These calculated values have been blurred a little, so none is exact.

Within the approximate dielectric-dependent hybrid with spin–orbit coupling approximation, the electron barrier from AgNbO3 into KTaO3 for AgNbO3/KTaO3 on KTaO3(001) (remark: this method failed a lab check: barrier for electrons) takes the value 0.6 eV.
With the approximate HSE06 with spin–orbit coupling functional, the electron barrier from Zn0.8125Cd0.1875S0.625Se0.375 into In0.4375Al0.5625As0.375P0.625 for the Zn0.8125Cd0.1875S0.625Se0.375/In0.4375Al0.5625As0.375P0.625 heterojunction, pseudomorphic on Ge(110) (remark: this method failed a lab check: barrier for electrons) works out to 0.7 eV.
At the approximate HSE06 with spin–orbit coupling level, the electron barrier from ZnSe into Hg0.1875Mg0.8125S for the ZnSe/Mg0.8125Hg0.1875S heterojunction, pseudomorphic on ZnSe(001) is -0.10 eV.
The approximate HSE06 with spin–orbit coupling result for the electron barrier from In0.5625Al0.4375As0.375P0.625 into CdS0.5Se0.5 of the In0.5625Al0.4375As0.375P0.625/CdSe0.5S0.5 heterojunction, pseudomorphic on InP(110) (remark: this method failed a lab check: barrier for electrons) is -0.46 eV.
Note that the approximate HSE06 with spin–orbit coupling electron barrier from In0.1875Ga0.8125As0.9375Sb0.0625 into MgS0.6875Se0.3125 for the In0.1875Ga0.8125As0.9375Sb0.0625/MgSe0.3125S0.6875 heterojunction, pseudomorphic on MgS0.6875Se0.3125(110) (remark: this method failed a lab check: barrier for electrons) is about 0.85 eV.
Checked the approximate dielectric-dependent hybrid with spin–orbit coupling electron barrier from β-AlGaO3 into β-Al0.75Ga1.25O3 for the β-AlGaO3/β-Ga1.25Al0.75O3 heterojunction, pseudomorphic on β-Al1.25Ga0.75O3(010) and got -0.42 eV.
Using approximate HSE06 with spin–orbit coupling, we find that the electron barrier from In0.4375Ga0.5625P into In0.5625Ga0.4375As0.125P0.875 for In0.4375Ga0.5625P/In0.5625Ga0.4375As0.125P0.875 on GaAs(001) is about 0.04 eV.
The approximate HSE06 with spin–orbit coupling value of the electron barrier from Si0.4375Ge0.5Sn0.0625 into Si for the Si0.4375Ge0.5Sn0.0625/Si heterojunction, pseudomorphic on Si0.75Ge0.25(001) is -0.2 eV.
With exchange and correlation described by approximate dielectric-dependent hybrid with spin–orbit coupling, the electron barrier from PbTiO3 into Sr0.5Pb0.5Hf0.25Ti0.75O3 for PbTiO3/Sr0.5Pb0.5Hf0.25Ti0.75O3 on SrTiO3(001) (remark: this method failed a lab check: barrier for electrons) is 0.22 eV.
The entry for the Ga0.5In0.5As/Al0.5625Ga0.4375P0.375Sb0.625 heterojunction, pseudomorphic on InP(001) records the approximate HSE06 with spin–orbit coupling electron barrier from In0.5Ga0.5As into Al0.5625Ga0.4375P0.375Sb0.625 as about 0.97 eV.
